Machine-learning estimates, not calculations

orthorhombic LaRh(010)/monoclinic SrNb₂O₆(011) by ML-estimated r2SCAN+rVV10 (remark: this method failed a lab check: work of separation) → ideal work of separation 1.18 J m-2